Task: estimate the ML-r2SCAN with HSE06 band edges result for O on Sb's site in YNiSb (F-43m) (remark: further charges may be stable).
Answer: (+/0) thermodynamic transition level above the valence band edge 0.07 eV

Task: estimate the ML-r2SCAN+rVV10 result for rhombohedral RbTbSe2 (10-14)/tetragonal BaO2 (001) (remark: this method failed a lab check).
Answer: work of interfacial separation 0.53 J/m^2